## C2 O2 S2 Sn1 in P-1
ML-HSE06 hybrid DFT results
predicted band-gap energy (incl. SOC): 3.11 eV

## Se9 Ti8 in P4/nmm
ML-r2SCAN meta-GGA results
predicted band-gap energy (incl. SOC): 0.00 eV

## Zn6Cu4O15 in P2/m
ML-HSE06 hybrid DFT results
predicted band-gap energy (incl. SOC): 1.07 eV

## F3 Sn1 Tl1 in P31c
ML-HSE06 hybrid DFT results
predicted band-gap energy (incl. SOC): 3.94 eV

## RbCa2ScTe4 in Cmmm
ML-HSE06 hybrid DFT results
predicted band-gap energy (incl. SOC): 1.45 eV

## Au1 B1 Bi2 Nb1 Pt7 Ta1 in Pm
ML-r2SCAN meta-GGA results
predicted band-gap energy (incl. SOC): 0.00 eV

## Cs2OsO5 in Fmm2
ML-r2SCAN+rVV10 results
predicted band-gap energy (incl. SOC): 1.93 eV

## Ta2Y4Ge3C3 in C2/c
ML-r2SCAN meta-GGA results
predicted band-gap energy (incl. SOC): 0.00 eV

## Au1 Ba9 N4 Rh3 Zn3 in Cmm2
ML-r2SCAN meta-GGA results
predicted band-gap energy (incl. SOC): 0.00 eV

## Cd9 Lu1 Rb1 Se2 Te9 in R-3m
ML-r2SCAN+rVV10 results
predicted band-gap energy (incl. SOC): 0.99 eV

## Cl6 I1 Nb3 S1 in P3m1
ML-r2SCAN+rVV10 results
predicted band-gap energy (incl. SOC): 0.95 eV

## In1 La3 S6 in Cmc2₁
ML-HSE06 hybrid DFT results
predicted band-gap energy (incl. SOC): 3.14 eV